Output of a DFT surrogate for known or invented materials.

| compound | symmetry | system | method | remark | result |
|---|---|---|---|---|---|
| CsAsS3 | P1 | - | ML-r²SCAN+rVV10 | - | compression modulus 13.0 GPa |
| S3Cu3W2 | P63/mcm | - | ML-r2SCAN | - | predicted band-gap energy 0.00 eV |
| amorphous Si28Te58Se14 (at.%) | - | - | ML-r²SCAN+rVV10 | a learned potential made the glass | modulus of elasticity 15.0 GPa |
| cubic Ta3Al2C(100) contact on SiC(110) [F-43m] | - | - | ML-r²SCAN+rVV10 with HSE06 band edges | this method failed a lab check | electron Schottky barrier 0.57 eV |
| amorphous C74Si26 (2.770 g/cm3) | - | - | ML-r²SCAN+rVV10 | a learned potential made the glass | formation energy per atom (E_form) 0.52 eV atom⁻¹ |
| Mo3Ge2(001) surface | Pnma | - | ML-r2SCAN | - | electron work function 4.46 eV |
| CdSb2F12 | P-1 | (001) surface, from the bulk band edges | ML-r²SCAN+rVV10 | - | valence band maximum below the vacuum level 11.10 eV |
| amorphous Si24Sb10Te12S54 (at.%) | - | - | ML-r²SCAN+D3 | a learned potential made the glass | formation energy per atom (ΔEf) -0.46 eV atom⁻¹ |